Machine-learning estimates, not calculations

4H-SiC, Be_Si-Sn_Si complex | ML-HSE06 (remark: shallow levels aren't counted) | ε(-1/-2) above the valence band maximum: 1.19 eV
Al2O3 in R-3c, Li_Al bound to a nearest-neighbour Al vacancy in charge state -5, corundum | ML-estimated r2SCAN | kinetic barrier to long-range diffusion: 2.2 eV
monoclinic HfO₂, vanadium interstitial next to a silicon substitutional on hafnium | surrogate DFT-HSE06 | pair binding energy (n-type limit, E_F = E_c, energy released on pairing): 0.85 eV
wurtzite GaN, complex of cadmium substituting for gallium and hafnium substituting for gallium | estimated HSE06 | binding energy for E_F pinned at the valence band's top: 0.16 eV
diamond cubic Si in Fd-3m, Fe interstitial in the first coordination shell of an interstitial Co atom | ML-HSE06 | binding energy when E_F lies at the valence band's top: -0.18 eV
bixbyite Sc2O3, vacancy of O next to interstitial Sc | estimated HSE06 | association energy for v_O(+2) + Sc_i(+3) → v_O–Sc_i(+5): -1.41 eV
SnO2, Sc interstitial in charge state +3, rutile | estimated r2SCAN | migration barrier: 0.58 eV
B3 AlAs, nearest-neighbour pair of one S atom in place of a host As atom and Ga on the Al sublattice | ML-HSE06 | pair binding energy at total charge +1: 0.1 eV
zinc-blende BAs, extra, interstitial Cl atom beside Si replacing an As atom | estimated HSE06 | binding energy of the complex formed via Si_As(-1) + Cl_i(0) → Si_As–Cl_i(-1): 0.45 eV
diamond, C interstitial paired with an O_i interstitial | surrogate HSE06 | binding energy (attraction positive) for C_i(0) + O_i(-2) → C_i–O_i(-2): 2.99 eV
2H-WS2 in P63/mmc, Re_W-Ta_W complex | ML-estimated HSE06 | E_B (neutral): 1.49 eV
fluorite CeO2, extra Mn atom between lattice sites in the first coordination shell of a vacancy on the O sublattice | surrogate HSE06 (remark: shallow levels aren't counted) | ε(+4/+3) above the valence band maximum: 1.79 eV
bixbyite Y2O3, extra, interstitial Fe atom beside a Na_Y substitution | surrogate HSE06 (remark: shallow levels aren't counted) | thermodynamic -1/-2 level above the valence band: 4.57 eV
HfZrO4 in Pc, nearest-neighbour pair of the Ta-on-Hf substitution and one Cu atom in place of a host Hf atom, an ordered alloy | ML-estimated HSE06 | energy gain upon Cu_Hf(-1) + Ta_Hf(+1) → Cu_Hf–Ta_Hf(0): 0.45 eV
TiO2 in P42/mnm, interstitial H, q = -1, rutile | surrogate HSE06 | migration barrier: 0.94 eV
zinc-blende GaAs in F-43m, P on the Ga site paired with interstitial O | ML-HSE06 | binding energy of the 0 complex: 0.52 eV
alpha-BeO, 1NN complex of the V_O defect with Li at an interstitial site | ML-predicted HSE06 | binding energy (positive if they attract) (v_O(0) + Li_i(+1) → v_O–Li_i(+1)): 1.08 eV
GeO2, diffusing W interstitials, q = +4, rutile | estimated r2SCAN | energy barrier for diffusion (excluding formation): 2 eV
rhombohedral LaAlO3, complex of substitutional C on the La sublattice and P replacing an Al atom | ML-HSE06 (remark: shallow levels aren't counted) | transition level above valence band (+1/-1): 3.82 eV
β-Ga2O3, Pd(i) in charge state +2 | ML-predicted HSE06 | migration barrier: 0.89 eV
YF3 in Pnma, interstitial Au atom, q = +3, orthorhombic | surrogate HSE06 | migration barrier: 2.05 eV
ZnO in P63mc, interstitial F atoms in the +1 charge state, wurtzite | ML-r2SCAN | activation energy for migration: 1.23 eV
bulk 2H-MoS2, Ti at a site normally held by Mo directly beside the W-on-Mo substitution | surrogate HSE06 | binding energy, neutral complex from neutral partners: -0.13 eV
zinc-blende InP, Ag_In-Be_In pair | ML-HSE06 | binding energy of the complex formed via Ag_In(-2) + Be_In(-1) → Ag_In–Be_In(-3): -0.51 eV
α-quartz SiO2, F on O's site next to Zn on Si's site | ML-HSE06 | binding energy (positive if they attract) (Fermi level at mid-gap): 4 eV
hexagonal La2O3 in P-3m1, nearest-neighbor pair of a C_O substitution and C replacing an O atom | ML-HSE06 (remark: shallow levels aren't counted) | ε(+6/+4) referenced to the valence band edge: 2.18 eV
GaP in F-43m, N migration by the interstitial mechanism, zinc-blende, charge +1 | surrogate HSE06 | energy barrier for diffusion (excluding formation): 1.65 eV
bulk hexagonal BN, one O atom in place of a host N atom and one Al atom in place of a host B atom side by side | ML-estimated HSE06 (remark: shallow levels aren't counted) | transition level below conduction band (+1/0): 1.97 eV
monoclinic ZrO2 in P21/c, C_O-Zn_Zr pair | surrogate HSE06 | binding energy (positive if they attract) (C_O(+3) + Zn_Zr(-2) → C_O–Zn_Zr(+1)): 2.82 eV
hafnon, HfSiO4, Mo in interstitial configuration carrying total charge +1 | ML-r2SCAN | migration energy: 0.94 eV
Cu2O in Pn-3m, substitutional Cl on the O site and Ga occupying one Cu site on neighbouring sites | ML-estimated HSE06 | fixed-charge binding energy (q = +1): 0.75 eV
beta-Si3N4, 1NN complex of interstitial Fe with a single Na interstitial | ML-estimated HSE06 (remark: shallow levels aren't counted) | location of ε(+1/-1) above the valence band edge: 4.4 eV